Neural-network predictions for materials that may not exist (not calculations)

Within ML-r2SCAN with HSE06 band edges, a Be monovacancy in BeGeN2 (#33) (remark: further charges may be stable) is found to have a transition level above valence band (+1/0) of 0.92 eV.

Within ML-DD-RSH-CAM, an O monovacancy in gadolinium iodate (#14) (remark: further charges may be stable) is found to have a transition level above valence band (+1/0) of 3.00 eV.

Within ML-HSE06 hybrid DFT, a Pr dopant on a Ba site in BaAgPO4 (#14) (remark: further charges may be stable; 4f levels left out) is found to have a transition level above valence band (+1/0) of 3.65 eV.

Within ML-HSE06 hybrid DFT, a F monovacancy in SrAlBO3F2 (#64) (remark: further charges may be stable) is found to have a transition level above valence band (+1/0) of 5.98 eV.

Within ML-HSE06 hybrid DFT, a Cl dopant on an O site in Sc4Bi2O9 (#55) (remark: further charges may be stable) is found to have a transition level above valence band (+1/0) of 3.47 eV.

A F dopant on a S site in ruthenium disulfide (#205) was studied in ML-HSE06 hybrid DFT (remark: further charges may be stable), where its transition level above valence band (+1/0) equals 1.10 eV.

Within ML-DD-RSH-CAM, a Cl dopant on an O site in PdBaTeO6 (#149) (remark: further charges may be stable) is found to have a transition level above valence band (+1/0) of 2.47 eV.

Within ML-r2SCAN with HSE06 band edges, a Se monovacancy in ordered Mg0.5Cd0.5Se0.5S0.5 (#156) (remark: further charges may be stable) is found to have a transition level above valence band (+1/0) of 1.20 eV.

Zr on Sc's site in Sc2O3 (Pbcn) was studied in ML-HSE06 hybrid DFT (remark: further charges may be stable), where its transition level above valence band (+1/0) equals 5.27 eV.

Within ML-HSE06 hybrid DFT, a Cr dopant on a Cu site in CdCu2GeTe2S2 (#5) (remark: further charges may be stable) is found to have a transition level above valence band (+1/0) of 0.57 eV.

Within ML-HSE06 hybrid DFT, a F dopant on an O site in Sr2SeO3 (#14) (remark: further charges may be stable) is found to have a transition level above valence band (+1/0) of 2.17 eV.

Within ML-r2SCAN with HSE06 band edges, a F dopant on an O site in lithium ditungstate (#2) (remark: further charges may be stable) is found to have a transition level above valence band (+1/0) of 3.71 eV.

Within ML-r2SCAN with HSE06 band edges, a P dopant on a S site in corundum-type indium sulfide (remark: further charges may be stable) is found to have a transition level above valence band (+1/0) of 0.81 eV.

Antisite Te on the Mg sublattice in BeMg3Te4 (#121) was studied in ML-r2SCAN+rVV10 with HSE06 band edges (remark: further charges may be stable), where its transition level above valence band (+1/0) equals 0.77 eV.

An Al dopant on a Zn site in Ga2ZnSiAs4 (#121) was studied in ML-r2SCAN with HSE06 band edges (remark: further charges may be stable), where its transition level above valence band (+1/0) equals 1.69 eV.

Within ML-HSE06 hybrid DFT, interstitial O in CrBiBr2O9 (Pma2) (remark: further charges may be stable) is found to have a transition level above valence band (+1/0) of 1.26 eV.

Within ML-HSE06 hybrid DFT, a S dopant on an As site in lanthanum diarsenide (#9) (remark: further charges may be stable) is found to have a transition level above valence band (+1/0) of 0.90 eV.

An Y dopant on an Ag site in argyrodite-type TaAg7S6 (#7) was studied in ML-HSE06 hybrid DFT (remark: further charges may be stable), where its transition level above valence band (+1/0) equals 1.64 eV.

A native Tm interstitial in TmTlS2 (#166) was studied in ML-r2SCAN+rVV10 with HSE06 band edges (remark: further charges may be stable; 4f levels left out), where its transition level above valence band (+1/0) equals 1.77 eV.

A native As interstitial in GaB26As27 (#5) was studied in ML-r2SCAN with HSE06 band edges (remark: further charges may be stable), where its transition level above valence band (+1/0) equals 0.43 eV.

Cl on O's site in YCuO2 (R-3m) was studied in ML-r2SCAN with HSE06 band edges (remark: further charges may be stable), where its transition level above valence band (+1/0) equals 2.67 eV.

A native Ga interstitial in ordered In0.25Ga0.75N (#8) was studied in ML-HSE06 hybrid DFT (remark: further charges may be stable), where its transition level above valence band (+1/0) equals 2.19 eV.

Within ML-HSE06 hybrid DFT, an Au interstitial defect in GaZnON (#29) (remark: further charges may be stable) is found to have a transition level above valence band (+1/0) of 2.31 eV.

A Si monovacancy in ordered Mg0.5Zn0.5SiO3 (#173) was studied in ML-HSE06 hybrid DFT (remark: further charges may be stable), where its transition level above valence band (+1/0) equals 1.60 eV.

A Li dopant on a Sr site in double perovskite YSr2SbO6 was studied in ML-DD-RSH-CAM (remark: further charges may be stable), where its transition level above valence band (+1/0) equals 1.56 eV.

A Zr dopant on a Lu site in lutetium orthovanadate (#88) was studied in ML-HSE06 hybrid DFT (remark: further charges may be stable), where its transition level above valence band (+1/0) equals 3.20 eV.

A native Al interstitial in AlCdAsSe (#160) was studied in ML-DD-RSH-CAM (remark: further charges may be stable), where its transition level above valence band (+1/0) equals 2.27 eV.

Within ML-r2SCAN with HSE06 band edges, Cr on Zn's site in ZnSiP2 (I-42d) (remark: further charges may be stable) is found to have a transition level above valence band (+1/0) of 0.60 eV.

Antisite S on the Ge sublattice in MgGeS2 (#122) was studied in ML-HSE06 hybrid DFT (remark: further charges may be stable), where its transition level above valence band (+1/0) equals 0.30 eV.

S vacancy in Na4P2S6 (P-3m1) was studied in ML-HSE06 hybrid DFT (remark: further charges may be stable), where its transition level above valence band (+1/0) equals 0.59 eV.

A F dopant on an O site in Al2BiO5 (#62) was studied in ML-r2SCAN with HSE06 band edges (remark: further charges may be stable), where its transition level above valence band (+1/0) equals 1.55 eV.

Within ML-r2SCAN+rVV10 with HSE06 band edges, a F dopant on a Se site in ordered MgTe0.5Se0.5 (#156) (remark: further charges may be stable) is found to have a transition level above valence band (+1/0) of 2.21 eV.